Machine-learning estimates, not calculations

formula; system; functional; binding energy with the Fermi level at the conduction band's bottom [eV]
ferroelectric orthorhombic HfO2; interstitial H atom and the Fe_Hf substitutional defect side by side; estimated HSE06; -0.02